The numbers that follow are not calculations or measurements: all are machine-learned estimates of what the specified method would give. Some random noise has been added.

Entry for the Zn interstitial where NbSi2 meets SiGe(001) (remark: an idealized interface): estimated r2SCAN segregation energy (energy change on moving the dopant from inside the semiconductor to its most stable interface site) = about -1.9 eV.
Checked the estimated r2SCAN dopant segregation energy for a single In atom replacing Si at the interface of Si(001) with an overlayer of Ni (fcc) (remark: an idealized interface) and got about -2.50 eV.
Turning to one Ga atom in place of a host Si atom placed at the CoSi2-on-Si(110) interface (remark: an idealized interface), the estimated r2SCAN segregation energy (energy change on moving the dopant from inside the semiconductor to its most stable interface site) amounts to -0.70 eV.
Going by estimated r2SCAN, the dopant segregation energy (best interface site relative to the semiconductor interior, negative if the interface is preferred) for Sc at an interstitial site at the Mo3Ge (A15)/Ge(001) interface (remark: an idealized interface) should be about -2.4 eV.
According to estimated r2SCAN, the minimum segregation energy (interface minus semiconductor interior, at the most favourable site) for the Cl interstitial at the interface of TaC on Si(001) (remark: an idealized interface) equals -3.0 eV.
[estimated r2SCAN] The dopant segregation energy (best interface site relative to the semiconductor interior, negative if the interface is preferred) for one Se atom in place of a host Si atom where Pt3Si meets SiGe(110) (remark: an idealized interface) is -2.6 eV.
For a system consisting of one vanadium atom in an interstitial position at the junction of HfSn and Si(001) (remark: an idealized interface), the estimated r2SCAN best-site segregation energy is -2.6 eV.
For an interface between amorphous Al0.6Nd0.4O1.5 and Si(001) containing substitutional N (remark: an idealized interface; a learned potential made the glass), the dopant segregation energy at the estimated r2SCAN level of theory is -1.81 eV.
The estimated r2SCAN interfacial segregation energy (energy at the preferred interface site, taking the semiconductor interior as zero) for a substitutional P atom at the plane of contact between Er5Si3 and Si(001) (remark: an idealized interface) is -1.5 eV.
Applied to the PtIn2 (relaxed from COD 9009697)/Ge(001) heterointerface hosting an extra Co atom between lattice sites (remark: an idealized interface), estimated r2SCAN gives the segregation energy (dopant energy at the best interface site minus that inside the semiconductor) as -1.9 eV.
The estimated r2SCAN data give the dopant segregation energy (best interface site relative to the semiconductor interior, negative if the interface is preferred) for Mo at an interstitial site in the interfacial region of amorphous B0.9Hf0.1O1.55/Si(001) (remark: an idealized interface; a learned potential made the glass) as about 0.0 eV.
